1. HfCo6Ge6 (space group P6/mmm, #191): ML-r2SCAN Debye temperature TD 484 K
2. Pr2Ni2Ge (space group P4/mbm, #127): ML-r2SCAN Debye temperature TD 230 K
3. Ba7Th8CuP16 (space group C2/m, #12): ML-r2SCAN Debye temperature TD 263 K
4. TiPd3O8 (space group R-3m, #166): ML-r2SCAN Debye temperature TD 435 K
5. BaTh4Te8 (space group C2/m, #12): ML-r2SCAN+rVV10 Debye temperature TD 143 K
6. O24H16Cl4Cu2FeN8 (space group P-1, #2): ML-r2SCAN+rVV10 Debye temperature TD 322 K
7. Ti4NbV3W3 (space group Pmm2, #25): ML-r2SCAN Debye temperature TD 308 K
8. Ce3CuN (space group Cmcm): ML-r2SCAN Debye temperature TD 224 K
9. Ba3Os4O12 (space group I4/mmm, #139): ML-r2SCAN Debye temperature TD 449 K
10. Cr3Co7 (space group C2/m, #12): ML-r2SCAN Debye temperature TD 521 K
11. Zr2NiZnAg2In2 (space group P-4m2, #115): ML-r2SCAN Debye temperature TD 268 K
12. YMgAgSn2 (space group I-4m2): ML-r2SCAN Debye temperature TD 178 K
13. Pd5Zn (space group Cmmm, #65): ML-r2SCAN Debye temperature TD 287 K
14. BaCu3Al9 (space group R32, #155): ML-r2SCAN Debye temperature TD 481 K
15. Bi2TlF8 (space group P-1, #2): ML-r2SCAN+U Debye temperature TD 230 K
16. Y11GaW12O48 (space group Cm): ML-r2SCAN+U Debye temperature TD 442 K
17. Ti6V6Ge3Pd (space group Pmmm, #47): ML-r2SCAN Debye temperature TD 451 K
18. Ca2MgRh4Bi3 (space group P-4m2): ML-r2SCAN Debye temperature TD 187 K
19. CaAl2Cu2 (space group I4/mmm, #139): ML-r2SCAN Debye temperature TD 367 K
20. W5Pt (space group Cmmm, #65): ML-r2SCAN Debye temperature TD 364 K
21. Sr2Ni3PdAs4 (space group P-4m2, #115): ML-r2SCAN Debye temperature TD 316 K
22. Sr3Mn3Co4Sn4B (space group P1, #1): ML-r2SCAN Debye temperature TD 291 K
23. Ba4Na2Cd3Se3S7 (space group Pna21, #33): ML-r2SCAN+rVV10 Debye temperature TD 232 K
24. Hf9ScNb2Pt8 (space group Imm2, #44): ML-r2SCAN Debye temperature TD 259 K
25. ZnCd7Se12O32 (space group P-1): ML-r2SCAN Debye temperature TD 273 K
26. Ta3Mn (space group P4/mmm, #123): ML-r2SCAN Debye temperature TD 318 K
27. Li2BeSiTe4 (space group I-4, #82): ML-r2SCAN+rVV10 Debye temperature TD 214 K
28. Cu3ZnCr8Se16 (space group R3m, #160): ML-r2SCAN Debye temperature TD 280 K
29. Sr2Nb8MoSe20 (space group Cmm2, #35): ML-r2SCAN+rVV10 Debye temperature TD 222 K
30. Cs3Y4TlO8 (space group R32): ML-r2SCAN Debye temperature TD 320 K
31. PdTi2V (space group Imma): ML-r2SCAN Debye temperature TD 380 K
32. BaAu2AlGe (space group P4/nmm, #129): ML-r2SCAN Debye temperature TD 218 K